Ru(10-11) [P63/mmc]/InSb(111)A [F-43m] by ML-r2SCAN+rVV10 (remark: this method failed a lab check) => W_sep 2.9 J m-2
C(0001) [P63/mmc]/NaF(100) [Fm-3m] by ML-r2SCAN+rVV10 (remark: this method failed a lab check) => W_sep 0.3 J m-2